Surrogate-model predictions

{"compound": "Ta3AlC2(0001) on top of GeS(100)", "method": "ML-estimated r²SCAN+rVV10", "remark": "this method failed a lab check: work of separation", "work of separation [J m⁻²]": 2.72}
{"compound": "Ba2HfS4(001) on top of Sr2SnS4(010)", "method": "ML-estimated r²SCAN+rVV10", "work of separation [J m⁻²]": 0.46}
{"compound": "V3Si(110) on top of Ca3AsN(100)", "method": "ML-estimated r²SCAN+rVV10", "remark": "this method failed a lab check: work of separation", "work of separation [J m⁻²]": 2.67}
{"compound": "LaPd3(100) on top of RbI(100)", "method": "ML-estimated r²SCAN+rVV10", "remark": "this method failed a lab check: work of separation", "work of separation [J m⁻²]": 0.63}
{"compound": "P4/mmm FePd(001) on P-3m1 La2O2S(0001)", "method": "ML-estimated r²SCAN+rVV10", "remark": "this method failed a lab check: work of separation", "work of separation [J m⁻²]": 1.42}
{"compound": "ScGe(010) on top of LaRh2(110)", "method": "ML-estimated r²SCAN+rVV10", "work of separation [J m⁻²]": 2.92}
{"compound": "Pm-3m ScPt3(100) on I-42d AgInTe2(001)", "method": "ML-estimated r²SCAN+rVV10", "remark": "this method failed a lab check: work of separation", "work of separation [J m⁻²]": 2.33}
{"compound": "YB6(110) on top of V5Si3(110)", "method": "ML-estimated r²SCAN+rVV10", "work of separation [J m⁻²]": 4.26}
{"compound": "Pd16S7(110) on top of TiW(110) [bcc (110)]", "method": "ML-estimated r²SCAN+rVV10", "work of separation [J m⁻²]": 4.35}
{"compound": "Al(001) on niobium monoxide-structured NbO(110)", "method": "ML-estimated r²SCAN+rVV10", "remark": "this method has passed no lab check, and failed one on pairs that react", "work of separation [J m⁻²]": 2.81}
{"compound": "LiPd(10-10) on top of CuAl2(110)", "method": "ML-estimated r²SCAN+rVV10", "work of separation [J m⁻²]": 3.48}
{"compound": "RuO2(100) on top of CaMg2N2(0001)", "method": "ML-estimated r²SCAN+rVV10", "remark": "this method failed a lab check: work of separation", "work of separation [J m⁻²]": 1.53}